Estimates for ideal, clean interfaces

formula	functional	remark	work of separation [J/m²]
hexagonal Zr5Ge3 (10-10)/TiAl3-type NbGa3 (001) stack	ML-r2SCAN+rVV10	-	3.55
tetragonal Nb4N5 (100)/hexagonal Pt2Ge (10-10) stack	ML-r2SCAN+rVV10	-	2.4
orthorhombic Zr2Se (110)/orthorhombic TiSi (001) stack	ML-r2SCAN+rVV10	-	3.25
CaCu5-type ThIr5 (11-21)/cubic HoTl (111) stack	ML-r2SCAN+rVV10	-	3.89
tetragonal Ba2ZnN2 (101)/trigonal CaMg2Sb2 (0001) stack	ML-r2SCAN+rVV10	-	1.04
cubic ZnSe (100)/tetragonal Pb2ZrTiO6 (110) [perovskite (100)] stack	ML-r2SCAN+rVV10	-	1.09
CaCu5-type ThIr5 (0001)/tetragonal CoGa3 (111) stack	ML-r2SCAN+rVV10	-	4.23
W5Si3-type V5Si3 (110)/cubic PbTe (100) stack	ML-r2SCAN+rVV10	this method failed a lab check: work of separation	1.99
hexagonal Hf (0001)/cubic AlP (100) stack	ML-r2SCAN+rVV10	this method failed a lab check: work of separation	3.02
orthorhombic Pd3B (001)/orthorhombic Ge2ON2 (100) stack	ML-r2SCAN+rVV10	this method failed a lab check: work of separation	2.34
Fm-3m Al(111) on R-3m KLaO2(0001)	ML-r2SCAN+rVV10	this method failed a lab check: work of separation	0.33
Fd-3m TiW(100) [bcc (100)] on Pm-3m TiTc(110)	ML-r2SCAN+rVV10	-	4.58
monoclinic CaTiSiO5 (100)/hexagonal CaAgAs (10-10) stack	ML-r2SCAN+rVV10	-	1.02
CrB-type TaB (111) covered by Ir (111)	ML-r2SCAN+rVV10	this method has passed no lab check, and failed one on pairs that react	5.25
Sc(0001) on MoSi2(101) (molybdenum disilicide structure)	ML-r2SCAN+rVV10	this method has passed no lab check, and failed one on pairs that react	3.99
hexagonal Ti2AlC (0001)/cubic La (111) stack	ML-r2SCAN+rVV10	-	2.73